Estimates from a network trained on simulations for materials that may not exist (not simulated directly)

Compound & Functional & Remark & Electron barrier [eV] \\
\hline
monolayer MoTe2 contacted by Ta(111) & ML-r²SCAN+rVV10 with HSE06 band edges & this method failed a lab check & 0.63 \\
monolayer SnO contacted by Rh(100) & ML-r²SCAN+rVV10 with HSE06 band edges & this method failed a lab check & 2.08 \\
monolayer BiOI contacted by Ir(100) & ML-r²SCAN+rVV10 with HSE06 band edges & this method failed a lab check & -0.34 \\
monolayer BiOBr on Cu3Au(111) & ML-r²SCAN+rVV10 with HSE06 band edges & this method failed a lab check & -0.33 \\
monolayer PtSe2 contacted by Td-MoTe2 & ML-r²SCAN+rVV10 with HSE06 band edges & this method failed a lab check & 0.81 \\
monolayer PtS2 contacted by PdTe2 & ML-r²SCAN+rVV10 with HSE06 band edges & this method failed a lab check & 0.74 \\
monolayer α-In2Se3 (octahedral In down) contacted by RuO2(110) & ML-r²SCAN+rVV10 with HSE06 band edges & this method failed a lab check & 0.10 \\
monolayer MoSSe (S side down) contacted by Ru(0001) & ML-r²SCAN+rVV10 with HSE06 band edges & this method failed a lab check & 0.64 \\